# A fitted model's guesses for materials that may not exist (not calculations)

We ran ML-r2SCAN on a crystalline IrW/amorphous HfSiO4 stack, interfacial oxygen 7 nm⁻² (remark: a learned potential made the glass; this method failed a lab check) and found that its EWF is 5.73 eV.